Machine-learning estimates, not calculations

Within surrogate r²SCAN, vacancy-assisted diffusion of substitutional manganese on nitrogen sites in cubic ZrN (Fm-3m) (rock-salt) is found to have a migration barrier of 3.88 eV. Within surrogate r²SCAN, I migration by the interstitial mechanism in HfZrO4 (Pc) (ordered ferroelectric, charge +1) is found to have a migration barrier of 1.06 eV. Vacancy-assisted diffusion of substitutional titanium on beryllium sites in hexagonal BeO (P63mc) (wurtzite, 2- charge state) was studied in estimated HSE06, where its migration barrier equals 2.27 eV. Within ML-HSE06, interstitial tungsten (W_i) diffusion in tetragonal GeO2 (P42/mnm) (rutile, 2+ charge state) is found to have a migration barrier of 1.83 eV. Within ML-predicted r²SCAN, Au migration by the interstitial mechanism in Al2O3 (R-3c) (corundum, charge +3) is found to have a migration barrier of 2.69 eV. Within ML-predicted HSE06, interstitial nitrogen (N_i) diffusion in hexagonal ZnO (P63mc) (wurtzite, 3+ charge state) is found to have a migration barrier of 1.46 eV. Within ML-estimated r²SCAN, vacancy-assisted diffusion of substitutional vanadium on copper sites in cubic Cu (Fm-3m) (fcc) is found to have a migration barrier of 0.74 eV. Interstitial antimony (Sb_i) diffusion in cubic Y3Al5O12 (Ia-3d) (garnet, 1- charge state) was studied in estimated HSE06, where its migration barrier equals 0.69 eV. Within estimated r²SCAN, interstitial zirconium (Zr_i) diffusion in cubic C (Fd-3m) (diamond-cubic, 1+ charge state) is found to have a migration barrier of 2.37 eV. Interstitial vanadium diffusion in hexagonal SiC (P63mc) (4H, 3+ charge state) was studied in ML-predicted r²SCAN, where its migration barrier equals 2.75 eV. N migration by the vacancy mechanism in HfO2 (P21/c) (monoclinic, on O's site, paired with a vacancy of O, charge +1) was studied in estimated r²SCAN, where its migration barrier equals 2.26 eV. Within ML-predicted r²SCAN, vacancy-assisted diffusion of substitutional cadmium on silicon sites in cubic Si (Fd-3m) (diamond-cubic, 1- charge state) is found to have a migration barrier of 1.73 eV. Within estimated r²SCAN, As migration by the interstitial mechanism in Ga2O3 (C2/m) (β-phase, charge +1) is found to have a migration barrier of 0.48 eV. Vacancy-assisted diffusion of substitutional tungsten on zinc sites in cubic ZnS (F-43m) (zinc-blende, 2+ charge state) was studied in estimated HSE06, where its migration barrier equals 2.1 eV. Within estimated r²SCAN, interstitial germanium (Ge_i) diffusion in monoclinic ZrO2 (P21/c) (monoclinic, 2+ charge state) is found to have a migration barrier of 2.94 eV. Within ML-estimated r²SCAN, vacancy-assisted diffusion of substitutional lanthanum on titanium sites in hexagonal Ti (P63/mmc) (hcp) is found to have a migration barrier of 1.06 eV.